# Estimates from a network trained on simulations for possibly hypothetical materials

Co3Au2Zn8 (Cmmm) by ML-r²SCAN → permittivity at 633 nm (ε2) 19
Au₂NiZr₈ (C2/m, monoclinic) by ML-r²SCAN → permittivity at 633 nm (ε2) 25
ReAl₁₉Ca₆ (P4₁2₁2, tetragonal) by ML-r²SCAN → permittivity at 633 nm (ε2) 29
Mn3CuRuSe3O8 (P63/mmc) by ML-r²SCAN → permittivity at 633 nm (ε2) 5
W₂P (Cmcm, orthorhombic) by ML-r²SCAN → permittivity at 633 nm (ε2) 27
SiNiBPdRh₃ (Pnnm, orthorhombic) by ML-r²SCAN → permittivity at 633 nm (ε2) 22
Ho₂SrGe₂ (P4/mbm, tetragonal) by ML-r²SCAN → permittivity at 633 nm (ε2) 17
HfLiPtCs (R3m, rhombohedral) by ML-r²SCAN → permittivity at 633 nm (ε2) 9
V2Pd2Cu3 (C2/m) by ML-r²SCAN → permittivity at 633 nm (ε2) 28
V₄Zr₃ (R3̄, rhombohedral) by ML-r²SCAN → permittivity at 633 nm (ε2) 24
PrMgGeBi (Pmmm) by ML-r2SCAN+rVV10 → permittivity at 633 nm (ε2) 14
RhB (Cmcm, orthorhombic) by ML-r²SCAN → permittivity at 633 nm (ε2) 18
Y5Al4Ga (P4/mmm) by ML-r²SCAN → permittivity at 633 nm (ε2) 32
Pt₄CoMg₃ (Pmmm, orthorhombic) by ML-r²SCAN → permittivity at 633 nm (ε2) 22
PdNiC5 (P4/mmm) by ML-r²SCAN → permittivity at 633 nm (ε2) 9
Al₂MnCr₂Mo (P4mm, tetragonal) by ML-r²SCAN → permittivity at 633 nm (ε2) 26
VGa4Fe3Au4 (Cmcm) by ML-r²SCAN → permittivity at 633 nm (ε2) 25
Pt₆SnCd₃YCa₅ (Immm, orthorhombic) by ML-r²SCAN → permittivity at 633 nm (ε2) 14
Ru₅WFe₂B₂ (P4/mbm, tetragonal) by ML-r²SCAN → permittivity at 633 nm (ε2) 36
PdAu₂Zr (P4/mmm, tetragonal) by ML-r²SCAN → permittivity at 633 nm (ε2) 20
Zn₅Au₅Pr₂ (Cmmm, orthorhombic) by ML-r²SCAN → permittivity at 633 nm (ε2) 12
Au₃Cu₄Pd (I4/mmm, tetragonal) by ML-r²SCAN → permittivity at 633 nm (ε2) 12
Ba₄YCoSi₂Ir₂ (Immm, orthorhombic) by ML-r2SCAN+rVV10 → permittivity at 633 nm (ε2) 13
Pt₂IrRuLa₈ (P2/m, monoclinic) by ML-r²SCAN → permittivity at 633 nm (ε2) 15